Surrogate-model predictions

monoclinic HfO2 in P21/c, Ag on Hf's site next to interstitial Na / ML-HSE06 / binding energy (positive if they attract) (Ag_Hf(0) + Na_i(+1) → Ag_Hf–Na_i(+1)) 0.56 eV